{"formula": "rhombohedral Ac6MoO12", "sg": "#148", "xc": "ML-r2SCAN shifted to the HSE06 gap", "direct contribution to the absorption coefficient at 589 nm [per μm]": 0.0}
{"formula": "monoclinic ZnGa2SiO6", "sg": "#15", "xc": "ML-r2SCAN shifted to the HSE06 gap", "direct contribution to the absorption coefficient at 589 nm [per μm]": 0.0}